ML-HSE06 gives Cu₇O₂₈Sr₁₆W (P1) (remark: without LO-TO splitting) a highest-frequency Γ mode without LO–TO splitting of 708 cm^-1.

ML-r²SCAN+rVV10 predicts that amorphous W83La17 oxide (remark: a learned potential made the glass) has a Young's modulus E of 37.6 GPa.

ML-r²SCAN+rVV10 with HSE06 band edges predicts that Mo (110) on a C (110) (diamond type) substrate has an n-type Schottky barrier of 4.14 eV.

ML-r²SCAN+rVV10 gives the P4/nmm WO₃ (001)/R3c Ag₃AsSe₃ (112̄0) interface (remark: this method failed a lab check) a work of separation of 0.35 J/m2.

ML-r²SCAN+rVV10 gives the (101̄0) surface of As₂Mg₂Tb (P3̄m1) a work function of 3.04 eV.

ML-r²SCAN+rVV10 gives non-crystalline Al₀.₈₂B₀.₁₈O₀.₉₄₇N₀.₃₆₈ (remark: a learned potential made the glass) a per-atom formation energy of -2.54 eV per atom.

ML-r2SCAN predicts that AgAu₃La₄ (Pm) has an intraband plasma frequency of 2.75 eV.

ML-r²SCAN+rVV10 gives the P3̄m1 Sb₂Te (0001)/Pnnm PtO₂ (110) interface (remark: this method failed a lab check) a work of separation of 1.68 J/m2.

ML-HSE06 with spin–orbit coupling gives the junction between GaP₀.₅Sb₀.₅ and In₀.₁₈₇₅Al₀.₈₁₂₅As, coherently strained to (001)-oriented GaAs (remark: this method failed a lab check) a valence-band offset (GaP₀.₅Sb₀.₅ minus In₀.₁₈₇₅Al₀.₈₁₂₅As) of 0.80 eV.

ML-HSE06 with spin–orbit coupling predicts that the junction between Hg₀.₃₇₅Cd₀.₆₂₅Se and AlAs₀.₃₁₂₅Sb₀.₆₈₇₅, coherently strained to (001)-oriented InAs (remark: this method failed a lab check) has a conduction-band offset (AlAs₀.₃₁₂₅Sb₀.₆₈₇₅ minus Hg₀.₃₇₅Cd₀.₆₂₅Se) of 1.37 eV.

ML-r²SCAN+rVV10, from the Fermi surface predicts that NaSe₆Sn₃ (P2₁/m) has an average plasma frequency of 1.54 eV.

ML-r2SCAN gives the (111) surface of K2Hg3Ge2Se8 (Aea2) a surface energy γ of 0.26 J/m2.